Surrogate-model predictions

[ML-HSE06] zincite (ZnO), niobium in place of one zinc atom next to a Sn_Zn substitution (remark: shallow levels aren't counted): ε(+2/+1) above the valence band maximum = 2.17 eV
[ML-predicted HSE06] rutile GeO2, complex of K replacing a Ge atom and a K interstitial (remark: shallow levels aren't counted): position of the +1/0 level above the VBM = 0.57 eV
[ML-estimated HSE06] θ-Al2O3, In_Al-Si_Al complex: fixed-charge binding energy for In_Al(0) + Si_Al(+1) → In_Al–Si_Al(+1) = 0.08 eV
[ML-estimated HSE06] SiC (space group P63mc), Au_Si with a neighbouring V_Si in the -1 charge state, 4H: migration barrier = 4.84 eV
[estimated HSE06] MgO (space group Fm-3m), C_O substitutional defect as a nearest neighbour of the Sc_Mg substitutional defect: binding energy (positive if they attract) (C_O(0) + Sc_Mg(+1) → C_O–Sc_Mg(+1)) = 0.16 eV
[ML-estimated HSE06] wurtzite BeO, germanium atom occupying a beryllium site beside substitutional boron on the beryllium sublattice: binding energy (positive if they attract) (Fermi level at the conduction band's bottom) = -0.87 eV
[surrogate HSE06] zircon (ZrSiO4), complex of Ba on the Si site and Ge in place of one Zr atom (remark: shallow levels aren't counted): thermodynamic -1/-2 level above the valence band = 2.75 eV
[estimated HSE06] α-quartz SiO2, interstitially diffusing H [-1]: diffusion barrier = 0.72 eV